formula, symmetry, system, method, result
CsMg₂AlSb₄, No. 121, -, ML-r²SCAN, largest longitudinal e 0.11 C/m²
Ta2O4(CO3), P21/c, -, ML-r2SCAN+rVV10, mean sound speed 3.27 km/s
junction between CdₓMg₁₋ₓS (x = 0.0625) and InₓAl₁₋ₓAs (x = 0.3125) on GaAs(110), -, -, ML-HSE06+SOC, predicted first layer's gap 4.29 eV
RbH₃Sb₄O₁₂, No. 1, -, ML-r2SCAN shifted to the HSE06 gap, refractive index at long wavelengths 1.77
AgAu₄Zn₂In, No. 166, -, ML-r²SCAN, states at Fermi level 0.255 per eV per atom
TmCsSe2, I41md, -, ML-r2SCAN shifted to the HSE06 gap, refractive index at 589 nm (across c) 2.36
LiGaSiSnGe2, F-43m, -, ML-r²SCAN, size of hydrostatic d 0.15 pC/N
IrMn₂Al₅, No. 139, -, ML-r²SCAN, colour CIELAB (L*) 77.0
KAg₂CrO₄, No. 121, -, ML-r2SCAN+U, lead of parallel spins over the best other order 0 meV per magnetic atom
Ba₃Rh₇Mg₂, No. 166, -, ML-r²SCAN, interband ε2 (1 eV) 43.9
ZnNi(CAs)₄, No. 132, (100) face, ML-r²SCAN, predicted gap at face 0.84 eV
Ag5AuGa2, I4/mmm, -, ML-r²SCAN, states at Fermi level with spin-orbit coupling 0.284 per eV per atom